ML estimates for known or invented materials

Calculations on Hf3Zr2Te7S3 (C2/m) with ML-r2SCAN+rVV10 yield an average linear thermal expansivity at T = 300 K of 14 ×10⁻⁶ K⁻¹.
With ML-DFT (r2SCAN), we obtain for ordered Sc0.125Ga0.875N (Cm) an average linear thermal expansivity at T = 300 K of 4 ×10⁻⁶ K⁻¹.
With ML-DFT (r2SCAN), we obtain for AlScSiGe (P21/c) an average linear thermal expansivity at T = 300 K of 13 ×10⁻⁶ K⁻¹.
Calculations on U2YPmP4 (P2/m) with ML-r2SCAN, quasi-harmonic to first order yield a direction-averaged linear expansion coefficient αL(300 K) computed with the r2SCAN functional of 8 ×10⁻⁶ K⁻¹.
With ML-r2SCAN, quasi-harmonic to first order, we obtain for Cu3Nb4 (P6/mmm) a direction-averaged linear expansion coefficient αL(300 K) computed with the r2SCAN functional of 8 ×10⁻⁶ K⁻¹.
Calculations on CdSc2O (Fmm2) with ML-r2SCAN, quasi-harmonic to first order yield a direction-averaged linear expansion coefficient αL(300 K) computed with the r2SCAN functional of 12 ×10⁻⁶ K⁻¹.
Calculations on CaY13In6Co2Ni4 (P4mm) with ML-r2SCAN, quasi-harmonic to first order yield a direction-averaged linear expansion coefficient αL(300 K) computed with the r2SCAN functional of 12 ×10⁻⁶ K⁻¹.
Calculations on CuAg4Au5 (P4/mmm) with ML-r2SCAN, quasi-harmonic to first order yield a direction-averaged linear expansion coefficient αL(300 K) computed with the r2SCAN functional of 19 ×10⁻⁶ K⁻¹.
With ML-r2SCAN, quasi-harmonic to first order, we obtain for ZnSi3Sn3O13 (I41/amd) a direction-averaged linear expansion coefficient αL(300 K) computed with the r2SCAN functional of 3 ×10⁻⁶ K⁻¹.
Calculations on In4Ba5Sb6 (Pmmn) with ML-r2SCAN+rVV10 yield an average linear thermal expansivity at T = 300 K of 13 ×10⁻⁶ K⁻¹.
Calculations on La4Te3 (Cmmm) with ML-r2SCAN, quasi-harmonic to first order yield a direction-averaged linear expansion coefficient αL(300 K) computed with the r2SCAN functional of 11 ×10⁻⁶ K⁻¹.
Calculations on cobalt sulfate (I-4) with ML-r2SCAN+U yield an average linear thermal expansivity at T = 300 K of 11 ×10⁻⁶ K⁻¹.
Calculations on AgP3Se6 (C2) with ML-r2SCAN, quasi-harmonic to first order yield a direction-averaged linear expansion coefficient αL(300 K) computed with the r2SCAN functional of 18 ×10⁻⁶ K⁻¹.
With ML-r2SCAN+rVV10, quasi-harmonic to first order, we obtain for InZnPdRh (Pmmm) a direction-averaged linear expansion coefficient αL(300 K) computed with the r2SCAN functional of 12 ×10⁻⁶ K⁻¹.
Calculations on PtGeO4 (Pmn21) with ML-r2SCAN, quasi-harmonic to first order yield a direction-averaged linear expansion coefficient αL(300 K) computed with the r2SCAN functional of 5 ×10⁻⁶ K⁻¹.
With ML-DFT (r2SCAN), we obtain for ordered K0.5Na0.5TaO2 (P63/mmc) an average linear thermal expansivity at T = 300 K of 9 ×10⁻⁶ K⁻¹.